Approximate values from a learned model for materials that may not exist (not first-principles results).

| formula | symmetry | system | functional | remark | result |
|---|---|---|---|---|---|
| TlNbO3 | P-1 | - | ML-r²SCAN | - | bulk modulus B_0 39.2 GPa |
| F-43m ScPdSb(110) on Fm-3m KCl(100) | - | - | ML-r2SCAN+rVV10 with HSE06 band edges | - | E_v(ScPdSb) - E_v(KCl) 5.35 eV |
| KLi2CuO2(114) surface | I4mm | from the bulk band edges | ML-HSE06 | - | ionisation energy 3.86 eV |
| Ca3GeO(110) on top of RbLaSe2(10-14), fit 2 | - | - | ML-r2SCAN+rVV10 | this method failed a lab check | work of separation 0.74 J/m² |